About these data: all values are estimated by a machine-learned model of the named method and are neither calculated nor measured. Some random noise has been added.

We consider Fe at a site normally held by Ge and one Ti atom in place of a host Ge atom side by side in Ge, for which the ML-estimated HSE06 defect-pair binding energy (all species neutral, positive for attraction) is 1.1 eV.
The ML-estimated HSE06 value of the pairwise binding energy for the 1NN complex of one Na atom in place of a host Si atom with one Ti atom in an interstitial position in Si (Fd-3m) (remark: all defects neutral) is 2.6 eV.
Checked the ML-estimated r2SCAN interfacial segregation energy (energy at the preferred interface site, taking the semiconductor interior as zero) for an interface between Bi and Si(001) containing Mg at a site normally held by Si (remark: an idealized interface) and got -1.97 eV.
The entry for one Ti atom in an interstitial position at an interface site in the ZrB12 (relaxed from COD 8100741)/Si(110) stack (remark: an idealized interface) records the ML-estimated r2SCAN interfacial segregation energy as -2.13 eV.
As for W(110) on B-type pentoxide-type Nb2O5(110) with 3.4 H atoms per square nanometre where the two meet (remark: not checked against measurements), the relaxed work of adhesion with ML-estimated r2SCAN comes out at about 1.2 J/m2.
Here the defect binding energy (pair and separate parts all uncharged, positive means bound) for one Ta atom in an interstitial position paired with interstitial N at nearest-neighbour distance in hafnon, HfSiO4 is given by ML-estimated HSE06 as 5.9 eV.
For one Na atom in an interstitial position and Ti on the Hf sublattice on neighbouring sites in hafnon, HfSiO4, the defect binding energy (pair and separate parts all uncharged, positive means bound) expected from ML-estimated HSE06 is about 1.4 eV.
The ML-estimated HSE06 pair binding energy (energy of the isolated neutral defects minus that of the neutral pair) for the nearest-neighbour pair of one Pd atom in an interstitial position and a single Ag interstitial in Ge is 1.01 eV.
The ML-estimated HSE06 functional places the binding energy (neutral pair relative to its separate neutral parts, positive if bound) for the 1NN complex of the Re_B substitutional defect with an empty N lattice site in BN (P63/mmc) at 3.80 eV.
ML-estimated r2SCAN+rVV10 | Mg(0001)/calcium hexaboride-type LaB6(111) with S impurities at 7.6e14 cm⁻² between film and substrate (remark: this method has passed no lab check, and failed one on pairs that react) | relaxed adhesion energy (work per area to split the interface, minimized over which surface keeps the impurity) | about 0.55 J/m2
Going by ML-estimated r2SCAN, the segregation energy (minimum dopant energy over interface sites minus its energy within the semiconductor) for a single Zn atom replacing Si in the interfacial region of Nb3Ge (A15)/Si(111) (remark: an idealized interface) should be about -2.1 eV.
The ML-estimated r2SCAN+rVV10 prediction for the interfacial work of separation (both surfaces relaxed, impurity retained by the one that binds it more strongly) of the Sb(0001)/V-ended SrVO3(001) (cubic perovskite structure) junction incorporating 4.9e14 O atoms per square centimetre (remark: this method has passed no lab check, and failed one on pairs that react) is 0.3 J/m2.
The ML-estimated HSE06 result for the total binding energy (energy released on assembling the neutral cluster from isolated neutral defects) of the vacancy-centred In2SV cluster in Ge (Fd-3m) is about 4.4 eV.
Density functional theory with ML-estimated HSE06 puts the defect-pair binding energy for a single C atom replacing Si and a single Zr atom replacing Ge in adjacent positions in the SiGe, ordered as zinc blende (the real alloy is random) lattice (remark: all defects neutral) at 1.5 eV.
The table lists the ML-estimated HSE06 binding energy for one Br atom in place of a host O atom adjacent to Pd on the Sn sublattice in litharge-type SnO (remark: all defects neutral) as about 2.3 eV.
Entry for a vacancy whose nearest neighbours include one Ga and three In in Ge (remark: all defects neutral): ML-estimated HSE06 total binding energy = 3.90 eV.
At the ML-estimated r2SCAN level, the segregation energy (final minus initial energy as the dopant leaves the semiconductor interior for the best interface site) for Ta at an interstitial site at the Si(110) face beneath a layer of WGe2 (remark: an idealized interface) is about -1.3 eV.
